# Properties predicted by machine learning for materials that may not exist (not simulated directly)

With ML-r2SCAN meta-GGA, we obtain for Na5TaO5 (C2/m) a bulk modulus K of 73 GPa.